Formula; Space group; Theory; Remark; Result
Bi₂CdO₄; I4/mmm, No. 139; ML-r2SCAN; without LO-TO splitting; highest optical phonon frequency at Γ 547 cm-1
Al0.875Ga0.125Sb/In0.3125Ga0.6875As0.75Sb0.25 on In0.75Al0.25As(001); -; ML-HSE06 + SOC; this method failed a lab check; conduction band lineup (In₀.₃₁₂₅Ga₀.₆₈₇₅As₀.₇₅Sb₀.₂₅ measured from Al₀.₈₇₅Ga₀.₁₂₅Sb) -0.93 eV